To the reader: each result here is what a machine-learned model estimates the named functional would give, not a calculation or measurement. Some random noise has been added.

With the ML-predicted HSE06 functional, the association energy (energy released on pairing) for neutral pair from neutral constituents for a complex of B incorporated on the Si sublattice and Nb incorporated on the Ge sublattice in zinc blende Si₀.₅Ge₀.₅ (F-43m, No. 216, an ordered alloy) works out to 1.7 eV.
Note that the ML-predicted HSE06 binding energy E_b for neutral pair from neutral constituents (energy released on pairing) for the Ta_{Si}-Ta_{Ge} complex in zinc blende Si0.5Ge0.5 (ordered alloy structure) is 2.2 eV.
At the ML-predicted HSE06 level, the binding energy (positive if they attract) (between neutral defects) for a Zr–B defect pair (Zr_i–B_Ge) in diamond-cubic germanium is 1.6 eV.
We report the ML-predicted HSE06 total neutral-cluster binding energy for the dopant-decorated vacancy S2Te2V in diamond-cubic Ge (Fd-3m, no. 227) as 8.9 eV.
ML-predicted HSE06 | a complex of one vacancy and four Zn on adjoining lattice sites in diamond-cubic Ge (Fd-3m) with zinc at an interstitial site attached (remark: all defects neutral) | binding energy of the added interstitial | 3.0 eV
This section concerns a pair made of a P dopant on a Ge site and a Be dopant on a Ge site (P_{Ge}–Be_{Ge}) in zinc blende Si0.5Ge0.5 (alloy with ordered site occupancy), whose E_bind (> 0 is attractive) for neutral pair from neutral constituents in ML-predicted HSE06 is 1.35 eV.
Property: pairing energy for neutral pair from neutral constituents (positive if bound); system: a substitutional Pd impurity at the Ge site adjacent to a substitutional O impurity at the Ge site in zinc-blende SiGe (ordered mixed crystal); ML-predicted HSE06 value: 0.6 eV.
With exchange and correlation described by ML-predicted HSE06, the binding energy (positive if they attract) (between neutral defects) for the $\mathrm{Sb_{Si}}$-$\mathrm{Zr_{i}}$ associate in zinc blende SiGe (alloy with ordered site occupancy) is -0.1 eV.
What does ML-predicted HSE06 give for the binding energy (positive if they attract) (between neutral defects) of a complex of the Nb interstitial and a F atom occupying a Si lattice site in zinc-blende Si0.5Ge0.5 (F-43m, cubic, an ordered alloy)? 2.4 eV.
Using ML-predicted HSE06, we find that the binding energy E_b (isolated defects minus complex) for neutral pair from neutral constituents for the Mg_Si–S_Si center in silicon-I is 2.90 eV.
The value we adopt for the ML-predicted HSE06 pairing energy (> 0 is attractive) for neutral pair from neutral constituents of the (Na_Ge–Pd_i) defect complex in zinc-blende SiGe (F-43m, No. 216, ordered alloy phase) is 2.6 eV.
What does ML-predicted HSE06 give for the E_b (neutral defects, energy released on pairing) of a Nb–S defect pair (Nbᵢ–S_{Ge}) in diamond-cubic Ge (Fd-3m)? about 1.6 eV.
The entry for the (Fe_Ge–Cu_Si) defect complex in zinc-blende Si₀.₅Ge₀.₅ (F4̄3m, cubic, atomically ordered alloy) records the ML-predicted HSE06 Eb for neutral defects (energy cost of separating the pair) as 0.93 eV.
ML-predicted HSE06 trapping energy (energy released when the neutral cluster binds one more neutral interstitial) for germanium containing interstitial tungsten attached to the AsV cluster: 2.7 eV.
